Source of all values: a machine-learned model estimating the named method's output, not calculations or measurements. Some random noise has been added.

Note that the ML-HSE06 binding energy (energy released when two neutral defects form a neutral pair) for an adsorbed F atom and one Fe atom adsorbed on the sheet in adjacent positions in the monolayer WSe2 lattice is 3.8 eV.
The value we adopt for the ML-r2SCAN segregation energy (best interface site versus semiconductor bulk, negative values favour pile-up) of the P_Ge substitutional defect at the plane of contact between Er5Si3 (Mn5Si3 type) and Ge(001) (remark: an idealized interface) is about -1.7 eV.
The table lists the ML-HSE06 binding energy (separated minus paired, all defects neutral) for the Mo adatom and the Se vacancy side by side in monolayer MoSe2 as 2.2 eV.
The stepwise interstitial binding energy for a single N interstitial bound to a single S4V defect in Si (remark: all defects neutral), according to ML-HSE06, is -1.7 eV.
Estimated binding energy (separated minus paired, all defects neutral) for a complex of the Nb_Si substitutional defect and interstitial Ag at nearest-neighbour separation in SiGe (F-43m) (ML-HSE06): 2.6 eV.
